Estimates, from a fitted model

# ML-estimated fundamental band gap [electron volts]; ML-estimated formation enthalpy [eV per atom]; ML-estimated characteristic Debye temperature [kelvins]; ML-estimated total thermal conductivity [W/(cm K)]
Rb10S17Si4Zn4, 3.88 -1.31 198 0.008
Ni0.53Mn0.47O, 3.29 -1.64 530 0.10
Ca3Si0.31Ge0.69O, 0.82 -1.70 439 0.014
Ca3GaAs3, 1.11 -1.10 304 0.018
GaSe0.11Te0.89, 1.57 -0.56 185 0.044
Ag0.94Pd0.06O, 1.02 -0.12 219 0.023
zirconium tetraiodide, 2.38 -1.01 113 0.0075
CuIn0.9Ga0.1Se2, 1.06 -0.52 226 0.038